Surrogate-model predictions

We ran ML-predicted r2SCAN+rVV10 on the Fd-3m HfMo2 (100)/P2_1/m Ir4Si5 (001) interface and found that its work per unit area to separate the interface into two free surfaces is 4.54 J m-2.
We ran ML-predicted r2SCAN+rVV10 on Pm-3m TmTl(110) on I4/mcm CoSn2(110) and found that its work per unit area to separate the interface into two free surfaces is 1.93 J m-2.
We ran ML-predicted r2SCAN+rVV10 on the Immm Ti3B4 (001)/R-3m BaSiF6 (11-20) interface (remark: this method failed a lab check: work of separation) and found that its work per unit area to separate the interface into two free surfaces is 0.62 J m-2.
When the P-3m1 Nd2O2Se (0001)/R-3m CdCl2 (0001) interface is calculated with ML-predicted r2SCAN+rVV10, the work per unit area to separate the interface into two free surfaces is 0.5 J m-2.
When the R-3m KNdTe2 (10-11)/P6_3/mmc BN (0001) interface is calculated with ML-predicted r2SCAN+rVV10, the work per unit area to separate the interface into two free surfaces is 0.22 J m-2.
We ran ML-predicted r2SCAN+rVV10 on the R-3m SnSb2Te4 (0001)/R-3m Ba3As2O8 (01-12) interface and found that its work per unit area to separate the interface into two free surfaces is 0.32 J m-2.
We ran ML-predicted r2SCAN+rVV10 on Pm-3n Mo3Ga(110) on Fm-3m Al(110) and found that its work per unit area to separate the interface into two free surfaces is 4.66 J m-2.
We ran ML-predicted r2SCAN+rVV10 on I-42m Cu2CdSiTe4(103) on C2/m AlNbO4(001) and found that its work per unit area to separate the interface into two free surfaces is 0.34 J m-2.